{"formula": "CsAgGe2BiCl9", "sg": "#2", "xc": "ML-r2SCAN+rVV10", "hole effective mass [m_0]": 2.3}
{"formula": "Ru3V6TeO24", "sg": "R3", "xc": "ML-r²SCAN", "hole effective mass [m_0]": 9}
{"formula": "LiH4I", "sg": "Immm", "xc": "ML-r2SCAN+rVV10", "hole effective mass [m_0]": 1.5}
{"formula": "rhodium pentafluoride", "sg": "#15", "xc": "ML-r2SCAN+rVV10", "hole effective mass [m_0]": 11}
{"formula": "AgBSiSe4", "sg": "#82", "xc": "ML-r2SCAN+rVV10", "hole effective mass [m_0]": 1.1}
{"formula": "RbSiAsS4", "sg": "#39", "xc": "ML-r2SCAN+rVV10", "hole effective mass [m_0]": 2.8}
{"formula": "LiNpSbS4", "sg": "Imma", "xc": "ML-r2SCAN+rVV10", "hole effective mass [m_0]": 1.0}
{"formula": "Cs2RhF6", "sg": "I4/mmm", "xc": "ML-r²SCAN", "hole effective mass [m_0]": 22}
{"formula": "Ra3Cu2H8", "sg": "Fm-3c", "xc": "ML-r²SCAN", "hole effective mass [m_0]": 1.2}
{"formula": "SnV2Br6", "sg": "P-31c", "xc": "ML-r2SCAN+rVV10", "hole effective mass [m_0]": 8}
{"formula": "LaIn3Fe4O12", "sg": "#6", "xc": "ML-r2SCAN+U", "hole effective mass [m_0]": 2.1}
{"formula": "C16H12ClNOS", "sg": "#2", "xc": "ML-r2SCAN+rVV10", "hole effective mass [m_0]": 9}
{"formula": "Li4Sc3GaS8", "sg": "#166", "xc": "ML-r²SCAN", "hole effective mass [m_0]": 0.9}
{"formula": "CdCoCIBrO3", "sg": "#11", "xc": "ML-r2SCAN+U+rVV10", "hole effective mass [m_0]": 2.3}
{"formula": "NaTlBaCl6", "sg": "#40", "xc": "ML-r2SCAN+rVV10", "hole effective mass [m_0]": 5}
{"formula": "gallium tantalate", "sg": "#15", "xc": "ML-r2SCAN+U+rVV10", "direction-averaged hole mass [m_0]": 2.6}
{"formula": "C4H7LiO2", "sg": "#14", "xc": "ML-r2SCAN+rVV10", "hole effective mass [m_0]": 11}
{"formula": "GaBi(PO4)2", "sg": "#11", "xc": "ML-r²SCAN", "hole effective mass [m_0]": 2.4}
{"formula": "BaAu2O4", "sg": "#88", "xc": "ML-HSE06 with spin-orbit coupling where it matters, averaged at 300 K, over all directions", "⟨m_h*⟩ (HSE06) [m_0]": 4}
{"formula": "KCaLaF6", "sg": "#63", "xc": "ML-r²SCAN", "hole effective mass [m_0]": 7}
{"formula": "Rb3PaSe4", "sg": "#73", "xc": "ML-r2SCAN+rVV10", "hole effective mass [m_0]": 1.8}
{"formula": "Mg3MnGa4Ni2O13", "sg": "P1", "xc": "ML-r2SCAN+U", "hole effective mass [m_0]": 7}
{"formula": "K2PoSc2O6", "sg": "#38", "xc": "ML-r²SCAN", "hole effective mass [m_0]": 2.0}
{"formula": "C2H9Cl2N5", "sg": "#14", "xc": "ML-r2SCAN+rVV10", "hole effective mass [m_0]": 7}